Note: every value here is a machine-learned estimate of the named method's result; none was calculated or measured. Some random noise has been added.

The value we adopt for the surrogate r2SCAN segregation energy per atom (most stable interface position minus a position inside the semiconductor) of Ru at an interstitial site at the interface of Ni2B on Si(001) (remark: an idealized interface) is -2.3 eV.
If surrogate r2SCAN is used for an extra Pt atom between lattice sites placed at the La5Si3-on-Ge(111) interface (remark: an idealized interface), the resulting segregation energy (best interface site versus semiconductor bulk, negative values favour pile-up) is -3.8 eV.
[surrogate r2SCAN] The minimum segregation energy (interface minus semiconductor interior, at the most favourable site) for Co at an interstitial site at the plane of contact between ScRu and Si(111) (remark: an idealized interface) is -2.27 eV.
When Pt at an interstitial site at the Be (hcp)/Ge(111) interface (remark: an idealized interface) is treated with surrogate r2SCAN, the interface segregation energy is -0.6 eV.
Property: interfacial segregation energy; system: Zn substituting for Si sitting between the HfN (rock salt) film and the Si(111) surface (remark: an idealized interface); surrogate r2SCAN value: -1.5 eV.
For a single F interstitial at the interface between CoSi and SiGe(001) (remark: an idealized interface), we find the surrogate r2SCAN interface segregation energy to be -1.2 eV.
Checked the surrogate r2SCAN dopant segregation energy for substitutional S on the Ge site at the Ge(001) face beneath a layer of ScPd (remark: an idealized interface) and got -4.14 eV.
If you need the segregation energy (minimum dopant energy over interface sites minus its energy within the semiconductor) for Se at a site normally held by Si where YB2 (relaxed from COD 1510853) meets Si(001) (remark: an idealized interface), surrogate r2SCAN gives -2.9 eV.
Using surrogate r2SCAN, we find that the segregation energy (final minus initial energy as the dopant leaves the semiconductor interior for the best interface site) for one Cl atom in an interstitial position at the boundary between SiGe(001) and a film of Ti3Sb (remark: an idealized interface) is about -3.4 eV.
What does surrogate r2SCAN give for the segregation energy (final minus initial energy as the dopant leaves the semiconductor interior for the best interface site) of a single Pt interstitial where Hf5Si3 meets Si(111) (remark: an idealized interface)? -1.9 eV.
This section concerns Zr at an interstitial site at the junction of Lu (hcp) and SiGe(110) (remark: an idealized interface), whose minimum segregation energy (interface minus semiconductor interior, at the most favourable site) in surrogate r2SCAN is -2.08 eV.
According to surrogate r2SCAN, the best-site segregation energy for an interstitial Mn atom at the buried interface of La5Si3-covered SiGe(001) (remark: an idealized interface) equals about -2.5 eV.
Applied to a single Be atom replacing Si at the interface of Si(111) with an overlayer of Pt2Ge (Fe2P type) (remark: an idealized interface), surrogate r2SCAN gives the bulk-to-interface segregation energy as -2.24 eV.
With the surrogate r2SCAN functional, the segregation energy per dopant atom for interstitial vanadium at the Si(110) face beneath a layer of LaGe (relaxed from COD 7222537) (remark: an idealized interface) works out to -2.3 eV.
Estimated solute segregation energy (energy with the dopant at its preferred interface site less that with it in the semiconductor) for substitutional Se sitting between the amorphous Al0.6Hf0.4O1.7 film and the SiGe(001) surface (remark: an idealized interface; a learned potential made the glass) (surrogate r2SCAN): about -1.0 eV.
Surrogate r2SCAN | the Ag interstitial at the plane of contact between amorphous Al0.6Si0.4O1.7 and Si(001) (remark: an idealized interface; a learned potential made the glass) | energy of segregation (dopant at the optimal interface site minus dopant in the semiconductor) | -1.71 eV
Evaluating the segregation energy (energy change on moving the dopant from inside the semiconductor to its most stable interface site) for the Hf interstitial at the interface between ZrVSi (relaxed from COD 9008332) and SiGe(110) (remark: an idealized interface) with surrogate r2SCAN gives -3.1 eV.
